Machine-learning estimates, not calculations

Q: What does ML-HSE06 give for the (Ca_{Hf}–Te_{O}) defect complex in monoclinic hafnium oxide?
A: The pairing energy (neutral defects, > 0 is attractive) is 3.45 eV.

Task: estimate the estimated HSE06 result for Au on Si's site next to C on Si's site in 3C-SiC [F-43m].
Answer: pairing energy (neutral defects, > 0 is attractive) 0.47 eV

Q: What does estimated HSE06 give for Lu migration by the vacancy mechanism in Si [Fd-3m] (diamond-cubic, on Si's site, paired with a vacancy of Si, charge -2)?
A: The migration barrier is 2.45 eV.

Task: estimate the surrogate HSE06 result for the (Cd_{Ga}–Y_{Ga}) defect complex in wurtzite gallium nitride.
Answer: pairing energy (Cd_{Ga}[0] + Y_{Ga}[0] → (Cd_{Ga}-Y_{Ga})[0], > 0 is attractive) 0.04 eV